Machine-learning estimates, not calculations

* monoclinic HfO2 (space group P21/c), F on O's site next to interstitial Li: ML-DFT-HSE06 binding energy (positive if they attract) (between neutral defects) 0.73 eV
* monoclinic Ga2O3, C–Mn defect pair (C_{Ga}–Mn_{i}): ML-estimated DFT-HSE06 binding energy (positive if they attract) (C_Ga(+1) + Mn_i(+1) → C_Ga–Mn_i(+2)) 1.13 eV
* θ-Al2O3, C_{i} migration, q=0: ML-DFT-HSE06 migration barrier 1.6 eV
* ZrO2 (space group P42/nmc), Ru migration by the interstitial mechanism, tetragonal, charge +1: ML-estimated DFT-r2SCAN migration barrier 2.22 eV